# A fitted model's guesses

According to ML-r²SCAN shifted to the HSE06 gap + spin-orbit coupling, Sc5SbTe3S6 in P1 has a refractive index n in the crystallographic c direction at λ = 589 nm of 3.69.

At the ML-r²SCAN+rVV10 shifted to the HSE06 gap level, BaBrCl in No. 119 shows a refractive index n in the crystallographic c direction at λ = 589 nm of 1.82.

At the ML-r²SCAN shifted to the HSE06 gap level, U2LiKS5 in No. 140 shows a refractive index n in the crystallographic c direction at λ = 589 nm of 2.80.

According to ML-r²SCAN shifted to the HSE06 gap, CsB9H14 in P-3 has a refractive index n in the crystallographic c direction at λ = 589 nm of 1.68.

At the ML-r²SCAN+U shifted to the HSE06 gap level, MnInB2O6 in No. 2 shows a refractive index n in the crystallographic c direction at λ = 589 nm of 1.85.

At the ML-r²SCAN shifted to the HSE06 gap level, RaGeSi3O9 in No. 188 shows a refractive index n in the crystallographic c direction at λ = 589 nm of 1.66.

According to ML-r²SCAN shifted to the HSE06 gap + spin-orbit coupling, Hf4MgSr23O32 in No. 38 has a refractive index n in the crystallographic c direction at λ = 589 nm of 1.86.

According to ML-r²SCAN shifted to the HSE06 gap, SrAl3Si2SnAs5 in Cm has a refractive index n in the crystallographic c direction at λ = 589 nm of 3.79.

At the ML-r²SCAN+rVV10 shifted to the HSE06 gap level, Rb2U3Se8 in C2/m shows a refractive index n in the crystallographic c direction at λ = 589 nm of 2.44.

At the ML-r²SCAN shifted to the HSE06 gap level, PuNdO4 in No. 33 shows a refractive index n in the crystallographic c direction at λ = 589 nm of 2.45.

At the ML-r²SCAN+rVV10 shifted to the HSE06 gap level, Hf2Ba3Se7 in No. 139 shows a refractive index n in the crystallographic c direction at λ = 589 nm of 3.32.

According to ML-r²SCAN+rVV10 shifted to the HSE06 gap, Sn2Cd4At3Br15 in No. 1 has a refractive index n in the crystallographic c direction at λ = 589 nm of 2.32.

At the ML-r²SCAN shifted to the HSE06 gap level, CoAgCs2H6 in No. 164 shows a refractive index n in the crystallographic c direction at λ = 589 nm of 2.06.

According to ML-r²SCAN+U+rVV10 shifted to the HSE06 gap, MoNa2OBr5 in No. 107 has a refractive index n in the crystallographic c direction at λ = 589 nm of 2.25.

According to ML-r²SCAN+rVV10 shifted to the HSE06 gap, SnCs2Br2H4 in No. 9 has a refractive index n in the crystallographic c direction at λ = 589 nm of 1.82.

According to ML-r²SCAN+rVV10 shifted to the HSE06 gap, ScAcSe3 in No. 146 has a refractive index n in the crystallographic c direction at λ = 589 nm of 3.01.